Estimates, from a fitted model

For each compound: ML-estimated fundamental gap [electron volts]; ML-estimated linear thermal expansion coefficient [10⁻⁶/K]
monoclinic MnO₆Y₂Zr [P2₁/c]: 3.1 8
barium nitride (Ba₃N₂): 0.8 16
AuCNS: 3.4 20
cubic F₆K₃Tb [Fm-3m]: 9.1 26
Zn₀.₉Mn₀.₁O₂: 2.5 12
Cd₀.₈Be₀.₂S: 2.9 5.8
PRbS₅Sn: 2.6 21
cubic Cl₆KRb₂Y [Fm-3m]: 6.7 31
Cs₂KO₆P: 4.9 33
Lu2Se3: 2.4 9
tetragonal Sn₀.₉₂Mn₀.₀₈O₂ [P4₂/mnm]: 3.5 4.0
Cd₀.₉₇In₀.₀₃S: 2.5 3.9
La2AsMnO6: 2.0 10
GdNO₅Rb₂: 4.1 25
BaCs₂Se₂: 3.6 27
BaCe₂Zn₀.₉₂Mg₀.₀₈S₅: 2.4 15